Estimated by a model fitted to DFT

ML-predicted HSE06 gives interstitial Mn next to interstitial N in Cu2O (space group Pn-3m) a binding energy (positive if they attract) (Mn_i(+1) + N_i(0) → Mn_i–N_i(+1)) of 1.85 eV. ML-predicted HSE06 predicts that the complex formed by an In-on-Ga substitution and the Li interstitial in beta-gallium(III) oxide has a binding energy (positive if they attract) (Fermi level at the conduction band's bottom) of 0.03 eV.